# Machine-learning estimates (not calculations)

Bi3Mg2Nb3O14 (R-3m), (0001) facet; ML-r²SCAN; ionization energy 5.76 eV
Er2As4O9 (P-1), (100) facet; ML-r²SCAN (remark: 4f levels left out); ionization energy 6.14 eV
SrSiO3 (R3c), (11-20) facet; ML-r²SCAN; ionization energy 6.30 eV
Cs2HfU2SO12 (C2/m), (101) facet; ML-r²SCAN; ionization energy 5.69 eV
Cs2HgSeBr6 (I4/mmm), (211) facet; ML-r²SCAN+rVV10; ionization energy 6.21 eV
Sr2NiRhO6 (I4/m), (110) surface; ML-r²SCAN; ionization energy 4.65 eV
TlMnTaO5 (Pnma), (001) facet; ML-r²SCAN; ionization energy 5.03 eV
Ag2CuF4 (P42/nmc), (100) surface; ML-r²SCAN+U+rVV10; ionization energy 6.68 eV